Learned estimates of DFT results for possibly hypothetical materials.

ML-DFT-r2SCAN run on Ca3Au4In4 (space group Immm) finished: transverse speed of sound = 1.6 km s⁻¹
ML-DFT-r2SCAN run on Zr2Pt2In (space group Immm) finished: transverse speed of sound = 2.0 km s⁻¹
ML-DFT-r2SCAN run on Hf6GaSn2 (space group P-62m) finished: transverse speed of sound = 2.4 km s⁻¹
ML-DFT-r2SCAN run on Sc2RuGa (space group I4/mmm) finished: transverse speed of sound = 3.0 km s⁻¹
ML-DFT-r2SCAN run on YAlWO6 (space group P-31c) finished: transverse speed of sound = 3.6 km s⁻¹
ML-DFT-r2SCAN run on Fe21InB20 (space group Pm-3m) finished: transverse speed of sound = 4.5 km s⁻¹
ML-DFT-r2SCAN run on Mn13Ru3 (space group Amm2) finished: transverse speed of sound = 2.8 km s⁻¹
ML-DFT-r2SCAN run on Al4Zn4Ni3Pd21 (space group P1) finished: transverse speed of sound = 2.3 km s⁻¹
ML-DFT-r2SCAN run on Sr3In(BO3)3 (space group R-3) finished: transverse speed of sound = 3.1 km s⁻¹
ML-DFT-r2SCAN run on Y6ZnRa2 (space group P-62m) finished: transverse speed of sound = 1.8 km s⁻¹
ML-DFT-r2SCAN run on La2Co2In (space group C2/c) finished: transverse speed of sound = 1.7 km s⁻¹
ML-DFT-r2SCAN run on NbMo2Co4 (space group Cm) finished: transverse speed of sound = 3.1 km s⁻¹
ML-DFT-r2SCAN run on ScPt7Zn5 (space group Imm2) finished: transverse speed of sound = 2.0 km s⁻¹
ML-DFT-r2SCAN run on BaPdRuAl (space group R3m) finished: transverse speed of sound = 1.9 km s⁻¹
ML-DFT-r2SCAN run on Sr16Fe3CuBi4 (space group Fmmm) finished: transverse speed of sound = 1.8 km s⁻¹
ML-DFT-r2SCAN run on HfCoPtIn (space group F-43m) finished: transverse speed of sound = 2.3 km s⁻¹
ML-DFT-r2SCAN run on Y4Mg3Zr12Pt5 (space group I422) finished: transverse speed of sound = 2.0 km s⁻¹
ML-DFT-r2SCAN run on BaTi(AsO4)2 (space group C2) finished: transverse speed of sound = 2.9 km s⁻¹
ML-DFT-r2SCAN run on Eu2Mg2H8PtAu (space group P213) finished: transverse speed of sound = 2.1 km s⁻¹
ML-DFT-r2SCAN run on Sr3UFe2Sn7Pb (space group C2/m) finished: transverse speed of sound = 1.9 km s⁻¹
ML-DFT-r2SCAN run on Ag2ZnF6 (space group Pbam) finished: transverse speed of sound = 1.8 km s⁻¹
ML-r²SCAN+U+rVV10 run on Rb3MnI5 (space group I4/mcm) finished: transverse speed of sound = 1.3 km s⁻¹
ML-r²SCAN+rVV10 run on C20F22N4O6 (space group P-1) finished: transverse speed of sound = 1.7 km s⁻¹
ML-DFT-r2SCAN run on ErRhIn (space group P-62m) finished: transverse speed of sound = 1.7 km s⁻¹